# Surrogate-model predictions for known or invented materials (not first-principles results)

Within ML-r2SCAN+rVV10, Fr4Y3ScSn16S40 in P21 is found to have a formation energy per atom of -0.9 eV per atom.

The (201) surface of Zn2Te3O8 in C2/c was studied in ML-DFT-r2SCAN, where its surface formation energy equals 0.4 J m⁻².

Within an ML model of a learned potential, amorphous Ga36Ge31As17S16 (at.%) is found to have a ρ of 4.6 g/cm3.

Within ML-DFT-HSE06, Ca2Hf2ZrSn3O14 in P-62m is found to have an estimated bandgap energy of 4.3 eV.